{"formula": "monoclinic Al3Ni2Y2", "sg": "No. 12", "xc": "ML-r²SCAN", "unscreened plasma frequency [eV]": 3.80}
{"formula": "orthorhombic Cu3RbS3", "sg": "No. 69", "xc": "ML-r2SCAN, from the Fermi surface", "⟨ωp⟩ [eV]": 2.46}
{"formula": "La4Sc6Al8Ag9", "sg": "Cmcm", "xc": "ML-r²SCAN", "unscreened plasma frequency [eV]": 1.85}
{"formula": "AgAu4Ge", "sg": "Amm2", "xc": "ML-r²SCAN", "unscreened plasma frequency [eV]": 6.03}
{"formula": "orthorhombic Cu2RhSc", "sg": "No. 28", "xc": "ML-r²SCAN", "unscreened plasma frequency [eV]": 3.87}
{"formula": "tetragonal La6CrV", "sg": "No. 123", "xc": "ML-r²SCAN", "unscreened plasma frequency [eV]": 2.53}
{"formula": "VSbO3", "sg": "Pnma", "xc": "ML-r²SCAN", "unscreened plasma frequency [eV]": 1.53}
{"formula": "tetragonal Nb3RuS6", "sg": "No. 91", "xc": "ML-r²SCAN", "unscreened plasma frequency [eV]": 1.50}
{"formula": "Mn9Sn4B2Pt6", "sg": "Pmmm", "xc": "ML-r²SCAN", "unscreened plasma frequency [eV]": 2.67}
{"formula": "tetragonal ZrScSb", "sg": "No. 129", "xc": "ML-r²SCAN", "unscreened plasma frequency [eV]": 3.26}
{"formula": "orthorhombic Ga4Ir2La3", "sg": "No. 64", "xc": "ML-r²SCAN", "unscreened plasma frequency [eV]": 2.58}
{"formula": "orthorhombic Co2FeY2", "sg": "No. 64", "xc": "ML-r²SCAN", "unscreened plasma frequency [eV]": 2.18}
{"formula": "Mg4Ni3Rh", "sg": "R-3m", "xc": "ML-r²SCAN", "unscreened plasma frequency [eV]": 5.01}
{"formula": "ZrNbIn2", "sg": "P4/mmm", "xc": "ML-r²SCAN", "unscreened plasma frequency [eV]": 4.70}
{"formula": "monoclinic Hg2Ga5InK2", "sg": "No. 12", "xc": "ML-r²SCAN", "unscreened plasma frequency [eV]": 3.70}
{"formula": "tetragonal PdNi4Sc5", "sg": "No. 123", "xc": "ML-r²SCAN", "unscreened plasma frequency [eV]": 5.91}
{"formula": "orthorhombic Al4CuLa3", "sg": "No. 59", "xc": "ML-r²SCAN", "unscreened plasma frequency [eV]": 2.23}
{"formula": "Ba2CuSn", "sg": "Amm2", "xc": "ML-r²SCAN", "unscreened plasma frequency [eV]": 2.12}
{"formula": "orthorhombic TiCu4Ge3Bi3Pd11", "sg": "No. 17", "xc": "ML-r²SCAN", "unscreened plasma frequency [eV]": 3.51}
{"formula": "RhAl6Si2", "sg": "P-62m", "xc": "ML-r²SCAN", "unscreened plasma frequency [eV]": 5.31}
{"formula": "Ti2GaP", "sg": "Cm", "xc": "ML-r²SCAN", "unscreened plasma frequency [eV]": 2.67}
{"formula": "triclinic IrMo3Ni", "sg": "No. 2", "xc": "ML-r²SCAN", "unscreened plasma frequency [eV]": 4.24}
{"formula": "monoclinic Mn10N13", "sg": "No. 12", "xc": "ML-r2SCAN+U", "unscreened plasma frequency [eV]": 1.57}
{"formula": "orthorhombic Rh6RuSnNiMn3", "sg": "No. 22", "xc": "ML-r²SCAN", "unscreened plasma frequency [eV]": 3.05}